These calculated values have been blurred a little, so none is exact.

In the approximate DFT-r2SCAN description of interstitial F at the Al0.25Ga0.75N/GaN(0001) interface (impurity sheet density 2.85×10¹⁴ cm⁻²), the segregation energy (from the interior of Al0.25Ga0.75N) is about -0.1 eV.
The segregation energy (from the interior of Al0.5Ga0.5As) obtained with approximate DFT-HSE06 for cadmium sitting on aluminum or gallium sites where the Al0.5Ga0.5As layer meets the underlying GaAs(001) (impurity sheet density 1.56×10¹⁴ cm⁻²) is 0.0 eV.
If approximate DFT-HSE06 is used for boron sitting on aluminum or gallium sites where the AlAs layer meets the underlying GaAs(001) (impurity sheet density 1.56×10¹⁴ cm⁻²), the resulting segregation energy (from the interior of GaAs) is about 0.01 eV.
Modelling the Si0.5Ge0.5/Si(110) heterostructure with an interfacial Ge or Si atom replaced by B (impurity sheet density 1.19×10¹⁴ cm⁻²) (remark: the alloy is an ordered stand-in) with approximate DFT-r2SCAN, one finds that the segregation energy (from the interior of Si0.5Ge0.5) is about 0.1 eV.
The entry for N incorporated on the As sublattice at the Al0.25Ga0.75As-on-GaAs(001) interface (impurity sheet density 0.78×10¹⁴ cm⁻²) records the approximate DFT-r2SCAN segregation energy (from the interior of GaAs) as about -0.37 eV.
With approximate DFT-r2SCAN, the segregation energy (from the interior of Ge) for interstitial O at the Si0.5Ge0.5/Ge(001) interface (impurity sheet density 0.78×10¹⁴ cm⁻²) (remark: the alloy is an ordered stand-in) is -1.8 eV.
The approximate DFT-r2SCAN data give the segregation energy (from the interior of Si) for Te in place of Ge or Si at the interface of Ge on Si(110) (0.8×10¹⁴ per cm²) as -0.14 eV.
In approximate DFT-r2SCAN, the segregation energy (from the interior of GaN) associated with Sn in place of Al or Ga at the interface of AlN on GaN(0001) (2.85×10¹⁴ per cm²) is 0.1 eV.
For substitutional Al on Ge or Si sites at the Si0.5Ge0.5/Ge(001) interface (impurity sheet density 1.55×10¹⁴ cm⁻²) (remark: the alloy is an ordered stand-in), the segregation energy (from the interior of Ge) at the approximate DFT-r2SCAN level of theory is 0.00 eV.
We consider interstitial Li at the Si0.5Ge0.5/Si(111) interface (impurity sheet density 1.95×10¹⁴ cm⁻²) (remark: the alloy is an ordered stand-in), for which the approximate DFT-HSE06 segregation energy (from the interior of Si0.5Ge0.5) is about 0.04 eV.
With the approximate DFT-r2SCAN functional, the segregation energy (from the interior of Al0.5Ga0.5As) for S incorporated on the As sublattice at the Al0.5Ga0.5As-on-GaAs(001) interface (impurity sheet density 0.78×10¹⁴ cm⁻²) works out to about 0.00 eV.
Note that the approximate DFT-r2SCAN segregation energy (from the interior of Si0.75Ge0.25) for the Si0.75Ge0.25/Si(001) heterostructure with an interfacial Ge or Si atom replaced by Tl (impurity sheet density 0.84×10¹⁴ cm⁻²) (remark: the alloy is an ordered stand-in) is 0.1 eV.
The segregation energy (from the interior of Si) obtained with approximate DFT-HSE06 for Tl in place of Ge or Si at the interface of Si0.75Ge0.25 on Si(001) (1.69×10¹⁴ per cm²) (remark: the alloy is an ordered stand-in) is about -0.20 eV.
The segregation energy (from the interior of Si0.25Ge0.75) that approximate DFT-HSE06 assigns to P_Ge or P_Si at the Ge/Si0.25Ge0.75(001) heterointerface (impurity sheet density 1.59×10¹⁴ cm⁻²) (remark: the alloy is an ordered stand-in) is about 0.04 eV.
For tin occupying Ge or Si lattice sites at the interface of germanium on (110)-oriented silicon (impurity sheet density 1.59×10¹⁴ cm⁻²), the approximate DFT-HSE06 segregation energy (from the interior of Si) is 0.0 eV.
